Surrogate-model predictions for known or invented materials

ML-DFT (r2SCAN) run on monoclinic Y₅Sn₂ (No. 15), (010) surface finished: work function = 3.27 eV